Crystal, Space group, System, Theory, Remark, Defect formation enthalpy with the Fermi energy at midgap [eV]
Al5AuS8, #216, "Au-on-S antisite defect, under the most favorable growth conditions for the defect", ML-r2SCAN with HSE06 band edges, further charges may be stable, 1.8